These calculated values have been blurred a little, so none is exact

With approximate HSE06 hybrid DFT, we obtain for an aluminum dopant on a silicon site next to a silicon vacancy defect in 3C-SiC (remark: Al_Si–v_Si(0) can rearrange into a lower defect; Al_Si–v_Si(-1) can rearrange into a lower defect; Al_Si–v_Si can rearrange into a lower defect) a (0/1−) charge transition level above the VBM of 0.97 eV.
Calculations on a zinc dopant on a gallium site next to a gallium vacancy defect in zinc-blende GaP (space group F-43m, No. 216) with approximate HSE06 hybrid DFT (remark: the host may rearrange around Zn_Ga–v_Ga(-2); Zn_Ga–v_Ga can rearrange into a lower defect) yield a (2−/3−) charge transition level above the VBM of 1.34 eV.
With approximate HSE06 hybrid DFT, we obtain for N on O's site next to a vacancy of O in monoclinic HfO2 (space group P21/c) a (1+/0) charge transition level above the VBM of 3.94 eV.
Calculations on a nitrogen dopant on an oxygen site in hexagonal La2O3 with approximate HSE06 hybrid DFT yield a (0/1−) charge transition level above the VBM of 2.57 eV.
Calculations on a calcium dopant on an aluminum site next to a germanium dopant on an aluminum site in w-AlN with approximate HSE06 hybrid DFT yield a (0/2−) charge transition level above the VBM of 5.65 eV.
With approximate HSE06 hybrid DFT, we obtain for an oxygen–scandium divacancy in C-type Sc2O3 (remark: the host may rearrange around v_O–v_Sc(+2)) a (2+/1−) charge transition level above the VBM of 1.24 eV.
With approximate HSE06 hybrid DFT, we obtain for interstitial H in Si2N2O (space group Cmc21) a (1+/1−) charge transition level above the VBM of 3.61 eV.
With approximate HSE06 hybrid DFT, we obtain for Si on B's site next to Si on B's site in h-BN (space group P63/mmc) (remark: Si_B–Si_B(-2) has rearranged away from the named sites) a (0/2−) charge transition level above the VBM of 4.76 eV.
With approximate HSE06 hybrid DFT, we obtain for a strontium dopant on a hafnium site next to an oxygen vacancy defect in hafnium zirconium oxide (HfZrO4) (space group Pc, No. 7) (ordered mixed crystal) a (2−/4−) charge transition level above the VBM of 4.88 eV.
Calculations on a gallium dopant on a zirconium site next to a nitrogen dopant on an oxygen site in monoclinic ZrO2 with approximate HSE06 hybrid DFT yield a (4+/3+) charge transition level above the VBM of 1.03 eV.
With approximate HSE06 hybrid DFT, we obtain for an indium dopant on a zinc site next to a selenium vacancy defect in sphalerite ZnSe a (3+/1+) charge transition level above the VBM of 0.6 eV.
With approximate HSE06 hybrid DFT, we obtain for an aluminum dopant on a silicon site next to a lanthanum dopant on a hafnium site in HfSiO4 (space group I41/amd, No. 141) (remark: Al_Si–La_Hf can rearrange into a lower defect) a (1−/2−) charge transition level above the VBM of 1.36 eV.
With approximate HSE06 hybrid DFT, we obtain for a boron dopant on a germanium site next to a germanium vacancy defect in zinc-blende SiGe (ordered mixed crystal) (remark: B_Ge–v_Ge(+1) can rearrange into a lower defect; B_Ge–v_Ge(0) can rearrange into a lower defect; at or just beyond a band edge in HSE06) a (1+/0) charge transition level above the VBM of 0.32 eV.
With approximate HSE06 hybrid DFT, we obtain for a vacancy next to interstitial hydrogen in diamond (C) a (0/1−) charge transition level above the VBM of 2.44 eV.
Calculations on an arsenic dopant on a nitrogen site next to a lithium dopant on a gallium site in wurtzite GaN with approximate HSE06 hybrid DFT (remark: As_N–Li_Ga can rearrange into a lower defect) yield a (0/1−) charge transition level above the VBM of 1.69 eV.
Calculations on a gallium vacancy defect in CuAu-I ordered InGaAs2 (ordered mixed crystal) with approximate HSE06 hybrid DFT (remark: v_Ga can rearrange into a lower defect) yield a (1−/2−) charge transition level above the VBM of 0.68 eV.
Calculations on Be on Ga's site next to Si on As's site in zinc-blende GaAs (space group F-43m) with approximate HSE06 hybrid DFT yield a (0/1−) charge transition level above the VBM of -0.05 eV.
Calculations on a nitrogen dopant on an oxygen site next to a nitrogen dopant on an oxygen site in rock-salt MgO with approximate HSE06 hybrid DFT yield a (1−/2−) charge transition level above the VBM of 3.2 eV.
With approximate HSE06 hybrid DFT, we obtain for a hafnium dopant on an aluminum site next to a lanthanum dopant on an aluminum site in α-Al2O3 (space group R-3c, No. 167) a (2+/1+) charge transition level above the VBM of 0.31 eV.
Calculations on a carbon dopant on an arsenic site next to an oxygen dopant on an arsenic site in zinc-blende AlAs (space group F-43m, No. 216) with approximate HSE06 hybrid DFT yield a (0/2−) charge transition level above the VBM of 2.95 eV.
With approximate HSE06 hybrid DFT, we obtain for an aluminum vacancy defect in rhombohedral LaAlO3 (space group R-3c, No. 167) (remark: the host may rearrange around v_Al(+2); the host may rearrange around v_Al(+1); a lower state of v_Al(+2) may be missing) a (2+/1+) charge transition level above the VBM of 0.81 eV.
Calculations on a silicon dopant on a germanium site next to an oxygen vacancy defect in alpha-quartz GeO2 with approximate HSE06 hybrid DFT (remark: Si_Ge–v_O(+2) may not be converged) yield a (2+/0) charge transition level above the VBM of 3.09 eV.
With approximate HSE06 hybrid DFT, we obtain for Pt on Si's site next to interstitial Na in diamond cubic Si (space group Fd-3m) a (0/1−) charge transition level above the VBM of 0.89 eV.